Crystal & Space group & System & Functional & Specific surface energy [J m-2] \\
\hline
H2SiCO & Pnma & (011) surface & ML-r2SCAN+rVV10 & 0.37 \\